Approximate values from a learned model (not calculations).

Task: estimate the ML-r2SCAN result for Sr4Al9Cu2Ag4Pd [Amm2].
Answer: imaginary part of the dielectric constant due to interband transitions at 5 eV 4.24

Task: estimate the ML-r2SCAN result for orthorhombic Co2Ga3Mg [Cmcm].
Answer: imaginary part of the dielectric constant due to interband transitions at 5 eV 12.1